A fitted model's guesses for real and hypothetical materials.

Task: estimate the ML-r²SCAN+U result for V₂HfScO₆ [#1] (remark: without LO-TO splitting).
Answer: highest phonon wavenumber at q = 0 (without LO–TO splitting) 659 cm^-1

Q: What does ML-r²SCAN+rVV10 give for Y(0001) on Ta2O5(100) (B-type pentoxide structure) (remark: this method failed a lab check)?
A: The reversible work per unit area to separate the interface into two free surfaces is 2.89 J/m².

Task: estimate the ML-DFT-r2SCAN result for glassy 36.1In₂O₃–34GeO₂–29.9SiO₂ (mol%) (remark: a learned potential made the glass).
Answer: low-frequency dielectric constant 11.0

Q: What does ML-DFT-r2SCAN give for Ni₂Ga₂Al₇Mg₇Hf [#156]?
A: The shear modulus μ is 48.0 GPa.

Q: What does ML-HSE06 on a learned potential's paths give for Mg vacancy migration in HfMgOSe₂ [#19] (ion charge: 2, path: the easiest)?
A: The migration energy is 0.82 eV.

Task: estimate the ML-DFT-r2SCAN result for Ga in the Cu matrix (T = 800 K).
Answer: ΔG_seg at grain boundaries -0.22 eV

Q: What does ML-DFT-r2SCAN give for AuGa on an AlGaAs₂(110) substrate?
A: The interfacial energy per unit area (γ_int) is 0.75 J/m².

Task: estimate the ML-r²SCAN+rVV10 result for the Ir(111)/1L-SnO contact.
Answer: work of separation without relaxation 2.23 J/m²

Task: estimate the ML-DFT-r2SCAN result for TaSr₃RbO₆ [#167].
Answer: estimated energy band gap 4.27 eV

Task: estimate the ML model of the study of adsorption in HSE06 (starting from r²SCAN's structures) result for the (102) surface of Hg2SnSiAs4 [I-42m].
Answer: E_ads of CO (HSE06) -0.47 eV

Task: estimate the ML-r²SCAN+rVV10 result for Fm-3m TiC(100) on I4/mmm TaNi2(110) (remark: this method failed a lab check).
Answer: work per unit area to separate the interface into two free surfaces 3.64 J/m²

Q: What does ML-DFT-r2SCAN give for a dilute Al impurity in bcc elemental antimony?
A: The enthalpy of dissolution of the solute from its elemental form is -0.08 eV.